# Predictions of a model fitted to DFT for real and hypothetical materials (not simulated directly)

Task: estimate the ML-r²SCAN result for a (001)-oriented orthorhombic La2SiO4Se surface (Pbcm).
Answer: average surface stress (fxx + fyy)/2 (positive in tension) 0.85 N/m

Task: estimate the ML-r²SCAN result for a (010)-oriented triclinic lanthanum orthoniobate surface (P-1).
Answer: average surface stress (fxx + fyy)/2 (positive in tension) 0.97 N/m